Output of a DFT surrogate for known or invented materials

crystal	symmetry	case	theory	remark	result
aluminum oxide (Al2O3)	#60	point defect Mg_Al	ML-r2SCAN with HSE06 band edges	further charges may be stable	transition level above valence band (0/-1) 1.6 eV
single-layer ZrSe2 in contact with Sb(01-12)	-	-	ML-r2SCAN+rVV10	-	unrelaxed work of separation 0.4 J/m²
FrV2SbO8	P-3	(0001) surface, from the bulk band edges	ML-r²SCAN	-	ionization energy 6.5 eV
a-Al17.1Sr16.7Si7.9O58.2	-	-	ML-HSE	a learned potential made the glass	predicted gap with tail states 5.0 eV
yttrium magnesium zirconium carbide (YMgZr3C5)	#12	-	ML-GGA-PBEsol	-	bulk modulus 168 GPa
cubic Rb2Te(110) covered by rhombohedral GaBO3(10-11), lattice match 2	-	-	ML-r2SCAN+rVV10 with HSE06 band edges	-	valence offset (film less substrate) -3.3 eV
BaTa2GeTeS3	#1	-	ML-HSE	-	electronic permittivity 12
Ti2NiAs	P21/m	-	ML-r²SCAN	-	predicted band gap 0.0 eV
Ir2Cu3Zn4 intermetallic	#12	-	ML-r²SCAN	-	energy of formation -0.1 eV/atom
a-Si19Hf8.3Al7.3O65.5	-	-	ML-r2SCAN+rVV10	a learned potential made the glass	density 4.0 g/cm³
a-Al20Zr11.7Na10O58.3	-	-	ML-r2SCAN+rVV10	a learned potential made the glass	Young's modulus 104 GPa
amorphous Zn49Ga29In22 oxide	-	-	ML-r2SCAN+rVV10	a learned potential made the glass	density 5.8 g/cm³
Li2Ta2O3F6	#152	-	ML-r²SCAN	-	static permittivity 12
Sn2O(CN2)	#56	point defect La_Sn	ML-r2SCAN with HSE06 band edges	further charges may be stable	transition level above valence band (0/-1) 1.8 eV
cesium scandium plutonium bromide (CsScPuBr6)	#5	-	ML-r2SCAN+rVV10	without LO-TO splitting	top optical phonon 231 cm-1
Rh2Ge3Te3	#148	point defect V_Rh, at the chemical potential limit most favorable to the defect	ML-r2SCAN with HSE06 band edges	further charges may be stable	formation energy with Fermi level in mid gap 1.9 eV